Estimates from a network trained on simulations (not simulated directly):

We ran ML-r²SCAN on TaMnNi₂Pt₄ in #139 and found that its Drude plasma frequency is 3.70 eV.
We ran ML-r2SCAN+rVV10 on cubic TiN (100) on a rhombohedral CaSnO₃ (01-12) substrate, lattice match 4 (remark: this method failed a lab check) and found that its work per unit area to separate the interface into two free surfaces is 1.58 J/m^2.
We ran ML-r2SCAN+U on Na₂MgMoO₄(010) surface in #31 and found that its surface energy per unit area is 0.55 J/m^2.
When YTe₂(101) surface in #129 is calculated with an ML model of the study of adsorption in HSE06 (starting from r2SCAN's structures), the hydrogen adsorption energy calculated with the HSE06 hybrid functional is 0.20 eV.
We ran ML-r²SCAN on CdHAsTeO₆ in #4 and found that its ε_∞ is 3.87.
We ran ML-r²SCAN on Cd₅(PO₄)₃Br in #81 and found that its heat of formation is -1.95 eV/atom.
We ran ML-r2SCAN+rVV10 on Ti₂V₄C₅(10-11) surface in #166 and found that its WF is 3.90 eV.
When vacancy-mediated nitrogen self-diffusion in GaN in #216 (ion charge: -3, path: the easiest) is calculated with ML-r2SCAN on a learned potential's paths, the activation energy for migration is 2.93 eV.
When the cubic CdS (110)/cubic La₂Sn₂O₇ (100) heterojunction is calculated with ML-r2SCAN+rVV10 with HSE06 band edges, the band offset VBM(CdS) − VBM(La₂Sn₂O₇) is 1.06 eV.
We ran ML-r²SCAN on Ba₂HfZrN₄ in #11 (at 300 kelvin) and found that its k_L (no isotope scattering) is 3.6 W/m·K.
When amorphous Se43Ge13Ga44 is calculated with ML-r2SCAN+D3 (remark: a learned potential made the glass), the E_form is -0.45 eV/atom.
When B₀.₄₆Ba₀.₂₈Ta₀.₂₂Al₀.₀₄O₁.₅₈ glass is calculated with ML-r2SCAN with HSE06's shift (remark: a learned potential made the glass; this method failed a lab check), the predicted E_g (Tauc) is 5.39 eV.
When the trigonal La₂O₃ (0001)/orthorhombic GdGaO₃ (100) heterojunction is calculated with ML-r2SCAN+rVV10 with HSE06 band edges (remark: 4f levels left out), the band offset VBM(La₂O₃) − VBM(GdGaO₃) is 0.77 eV.
When BaCa₃O₄ in #221 is calculated with ML-r2SCAN+rVV10, the shear modulus of elasticity is 59 GPa.
When Cr₃Co₁₂Cu in #123 is calculated with ML-r²SCAN, the Drude plasma frequency is 3.75 eV.
When Im-3m V(100) on Fm-3m SrO(100), fit 2 is calculated with ML-r2SCAN+rVV10 with HSE06 band edges (remark: this method failed a lab check), the Φ_Bn is 0.45 eV.
We ran ML-r2SCAN+rVV10 on Ba₃Ge₂O₇(001) surface in #11 and found that its ionization potential (IP) is 4.72 eV.
We ran ML-r²SCAN on Mg₂Pd₃Sb in #164 and found that its shear modulus of elasticity is 34.9 GPa.
When monolayer PdS2 on As(01-12) is calculated with ML-r2SCAN+rVV10 with HSE06 band edges (remark: this method failed a lab check), the Φ_Bn is 0.58 eV.
We ran ML-r2SCAN+rVV10 on C4H4N8O2 in P21/c (remark: without LO-TO splitting) and found that its highest Γ-point phonon frequency is 3427 cm⁻¹.
When ZnMnTiS₄ in #74 is calculated with ML-r²SCAN, the B_0 is 81 GPa.
When the VP₄/AlAs (001) contact is calculated with ML-r²SCAN, the interfacial energy γ is 1.14 J/m^2.
When titanium diffusing interstitially in MgTi₂₃O₄₀ in #8 (ion charge: 2, path: the easiest) is calculated with ML-HSE06 on a learned potential's paths, the activation energy for migration is 1.69 eV.
When the (011) surface of Cs7Co4F15 in P21/c is calculated with ML-r²SCAN, the ionization potential (IP) is 3.33 eV.